Surrogate-model predictions

estimated r2SCAN+rVV10 predicts that hexagonal Nb₃S₄(11-20)/cubic SrTe(100) (remark: this method failed a lab check: work of separation) has a work of separation of 0.38 J/m². estimated r2SCAN+rVV10 gives Pm-3m YbIn(110) on P4/nmm BiOBr(001) (remark: this method failed a lab check: work of separation) a work of separation of 0.69 J/m². estimated r2SCAN+rVV10 predicts that Fm-3m K2Te(111) on P4/nmm SrHCl(001) has a work of separation of 0.15 J/m². estimated r2SCAN+rVV10 gives β′-TaRu(101)/tetragonal HfH₂(112) a work of separation of 3.08 J/m². estimated r2SCAN+rVV10 predicts that cubic FeCo(110)/rock-salt LiI(110) (remark: this method failed a lab check: work of separation) has a work of separation of 0.77 J/m². estimated r2SCAN+rVV10 gives monoclinic TaSb₂(001)/tetragonal Hf₃Si₂(100) a work of separation of 3.53 J/m². estimated r2SCAN+rVV10 predicts that Fm-3m CoSi2(110) on P-3m1 La2O2S(01-11) (remark: this method failed a lab check: work of separation) has a work of separation of 1.06 J/m². estimated r2SCAN+rVV10 gives the Sr(111)–Ti₂N(101) interface (remark: this method has passed no lab check, and failed one on pairs that react) a work of separation of 1.48 J/m². estimated r2SCAN+rVV10 gives Fm-3m Ca(111) on Cmcm CaTi2O4(010) a work of separation of 1.79 J/m². estimated r2SCAN+rVV10 predicts that the Os(0001)–Ti-ended Ti₂SnC(0001) interface (remark: this method has passed no lab check, and failed one on pairs that react) has a work of separation of 5.74 J/m². estimated r2SCAN+rVV10 predicts that bcc V(111)/orthorhombic Co₂Si(001) has a work of separation of 5.61 J/m². estimated r2SCAN+rVV10 gives cubic RbF(100)/orthorhombic LiC(011) a work of separation of 0.35 J/m². estimated r2SCAN+rVV10 gives sodalite-type Ca₄Al₆O₁₃(100)/tetragonal K₂MgH₄(001) a work of separation of 0.75 J/m². estimated r2SCAN+rVV10 predicts that orthorhombic Pt₂Ge₃(001)/hexagonal InN(10-10) (remark: this method failed a lab check: work of separation) has a work of separation of 2.39 J/m². estimated r2SCAN+rVV10 gives L12 HfIr₃(110)/oP₁₀-CrB₄(100) a work of separation of 5.41 J/m². estimated r2SCAN+rVV10 predicts that cubic Pd₃Sn(111)/cubic PrB₆(111) has a work of separation of 2.41 J/m². estimated r2SCAN+rVV10 gives Fm-3m LiH(100) on Fd-3m CoAl2O4(110) a work of separation of 0.98 J/m². estimated r2SCAN+rVV10 predicts that cubic RbH(110)/monoclinic HfSe₃(10-1) has a work of separation of 0.67 J/m². estimated r2SCAN+rVV10 gives rutile RuO₂(100)/cubic HfPdSn(110) (remark: this method failed a lab check: work of separation) a work of separation of 3.56 J/m². estimated r2SCAN+rVV10 predicts that tetragonal ZrH₂(101)/tetragonal CuAu(110) has a work of separation of 2.26 J/m². estimated r2SCAN+rVV10 gives cubic SrTl(110)/cubic Rb₃AuO(110) (remark: this method failed a lab check: work of separation) a work of separation of 0.82 J/m². estimated r2SCAN+rVV10 predicts that fcc Pd(100)/cubic SrSe(100) (remark: this method failed a lab check: work of separation) has a work of separation of 1.52 J/m². estimated r2SCAN+rVV10 gives rhombohedral KErTe₂(10-14)/orthorhombic Si₂N₂O(010) a work of separation of 1.59 J/m². estimated r2SCAN+rVV10 gives cubic PbSe(111)/cubic Cs₂TeCl₆(111) a work of separation of 0.2 J/m².